Predictions of a model fitted to DFT for real and hypothetical materials (not first-principles results):

Q: What does ML-r2SCAN give for Na<sub>3</sub>Y<sub>2</sub>(BO<sub>3</sub>)<sub>3</sub> (space group Amm2, No. 38)?
A: The estimated band-gap deformation potential dE_g/d ln V is -4.56 eV.

Task: estimate the ML-r2SCAN+rVV10 result for PH<sub>4</sub>BF<sub>4</sub> (space group Pnma, No. 62).
Answer: estimated band-gap deformation potential dE_g/d ln V -0.99 eV